# Machine-learning estimates for known or invented materials

B₂MoV [Amm2, #38] by ML-r2SCAN -> predicted VBM–CBM gap 0.00 eV
MgNiGe2 [P4/nmm] by ML-PBEsol -> intrinsic resistivity at 300 K 19.3 μΩ-cm
CdTe/Hg0.625Mg0.375Se on CdTe(001) by ML-HSE06+SOC (remark: this method failed a lab check) -> hole barrier from CdTe into Hg₀.₆₂₅Mg₀.₃₇₅Se 0.26 eV
Cd2SeS [P3m1], In on Cd's site by ML-HSE06 (remark: further charges may be stable) -> (1+/0) CTL above the VBM 1.71 eV